Surrogate-model predictions

| Formula | Symmetry | System | Functional | Migration barrier [eV] |
|---|---|---|---|---|
| rhombohedral yttrium oxide fluoride | - | diffusion of interstitial Ru, charge state +4 | ML-predicted HSE06 | 2.66 |
| InP | F-43m | C migration by the vacancy mechanism, zinc-blende, on P's site, paired with a vacancy of P, charge -2 | ML-estimated HSE06 | 2.22 |
| BAs | F-43m | H migration by the interstitial mechanism, zinc-blende, charge -1 | ML-r²SCAN | 0.97 |
| cadmium(II) telluride | - | diffusion of interstitial Pd, charge state +2 | surrogate r²SCAN | 0.6 |
| GaP | F-43m | Si migration by the interstitial mechanism, zinc-blende, charge +2 | estimated r²SCAN | 1.16 |
| 3C-carborundum | - | F–vacancy pair moving on the C sublattice, charge state -1 | ML-estimated HSE06 | 4.06 |
| bixbyite scandium sesquioxide | - | F–vacancy pair moving on the O sublattice, charge state +3 | estimated r²SCAN | 1.08 |
| Ge | Fd-3m | Cu migration by the vacancy mechanism, diamond-cubic, on Ge's site, paired with a vacancy of Ge, charge +1 | ML-estimated r²SCAN | 0.9 |
| rutile tin(IV) oxide | - | diffusion of interstitial C, charge state -2 | ML-HSE06 | 1.83 |
| anatase titanium(IV) oxide | - | diffusion of interstitial Se, charge state +6 | ML-predicted HSE06 | 2.34 |
| ZrN | Fm-3m | Nb migration by the vacancy mechanism, rock-salt, on N's site, paired with a vacancy of N | surrogate r²SCAN | 4.01 |
| aluminium nitride | - | diffusion of interstitial vanadium, charge state +1 | surrogate HSE06 | 2.42 |
| β-trisilicon tetranitride | - | diffusion of interstitial Cd, charge state +2 | surrogate r²SCAN | 0.05 |
| elemental silicon | - | Sr–vacancy pair moving on the Si sublattice, charge state -4 | ML-predicted HSE06 | 2.68 |
| aluminium arsenide | - | diffusion of interstitial C, charge state +2 | surrogate r²SCAN | 0.9 |
| bixbyite yttrium sesquioxide | - | W–vacancy pair moving on the Y sublattice, charge state 0 | ML-estimated r²SCAN | 3.26 |
| cuprite red copper oxide | - | diffusion of interstitial Ta, charge state +5 | estimated r²SCAN | 1.25 |
| rhombohedral lithium metatantalate | - | diffusion of interstitial Au, charge state +1 | surrogate HSE06 | 1.28 |
| titanium(III) nitride | - | Pd–vacancy pair moving on the N sublattice | ML-r²SCAN | 3.47 |
| ordered crystalline indium gallium zinc oxide | - | diffusion of interstitial Ar, charge state 0 | estimated HSE06 | 0.89 |
| rutile germanium(IV) oxide | - | diffusion of interstitial Be, charge state +2 | ML-predicted HSE06 | 0.65 |
| bixbyite diindium trioxide | - | diffusion of interstitial W, charge state +3 | estimated r²SCAN | 1.79 |
| magnesium monoxide | - | Nb–vacancy pair moving on the Mg sublattice, charge state -2 | surrogate HSE06 | 2.88 |
| Al2O3 | C2/m | P migration by the vacancy mechanism, θ-phase, on O's site, paired with a vacancy of O, charge +1 | ML-r²SCAN | 3.25 |
| LaAlO3 | R-3c | Si migration by the interstitial mechanism, rhombohedral, charge +4 | ML-estimated r²SCAN | 2.37 |
| SrTiO3 | I4/mcm | Cl migration by the vacancy mechanism, tetragonal, on O's site, paired with a vacancy of O, charge +1 | ML-r²SCAN | 1.94 |
| ordered zinc-blende Si0.5Ge0.5 | - | diffusion of interstitial C, charge state +2 | estimated r²SCAN | 0.81 |
| diamond-cubic carbon | - | As–vacancy pair moving on the C sublattice, charge state -2 | estimated r²SCAN | 7.65 |
| bulk 2H-tungsten(IV) selenide | - | diffusion of interstitial Hf, charge state +2 | ML-predicted HSE06 | 1.79 |
| gallium(III) antimonide | - | B–vacancy pair moving on the Ga sublattice, charge state -1 | surrogate r²SCAN | 2.07 |
| gold | - | C–vacancy pair moving on the Au sublattice | ML-predicted r²SCAN | 0.43 |
| tetragonal tin(II) oxide | - | diffusion of interstitial In, charge state +1 | ML-predicted r²SCAN | 0.77 |